NdPb₂Si₂S₇ (No. 14) | ML-r²SCAN+rVV10 | effective electron mass in the c direction 0.9 m_0
Pt₂YSi (No. 63) | ML-r2SCAN | phonon free energy Fph(298 K) -27 meV per atom
Ag2HfSe3 (Cmce) | ML-r2SCAN | hole DOS mass mdh 0.8 m_0
SnSe (No. 160) | ML-r²SCAN + SOC | Eg (r2SCAN+SOC) 0.1 eV
Pd₃Mn₂N (No. 65) | ML-r2SCAN | longitudinal speed of sound 5.1 km s⁻¹
Nb6Co5 (C2/m) | ML-r2SCAN (remark: probably metallic, and in good metals electrons carry most of the heat) | κL,min 1.1 W/(m·K)
ZrDy₂Ba₄O₉ (No. 150) | ML-r2SCAN (remark: 4f levels left out) | estimated band-gap deformation potential dE_g/d ln V -1.6 eV
In₂Mg₉Al (No. 123) | ML-r2SCAN | optical dielectric constant (imaginary part, 633 nm) 16
InSc₆P₂Se₃ (No. 12) | ML-r2SCAN | imaginary part of the dielectric constant due to interband transitions at 1.5 eV 12
U₆Zr₂Hf₁₂Na₃P₂₃ (No. 47) | ML-r2SCAN | magnetic polarization J 0.00 T
AlAg₂Mg₂ (No. 15) | ML-r2SCAN | imaginary part of the dielectric constant due to interband transitions at 1.25 eV 24
Pt₄OsCo₅ (No. 123) | ML-r2SCAN | imaginary part of the dielectric constant due to interband transitions at 1 eV 59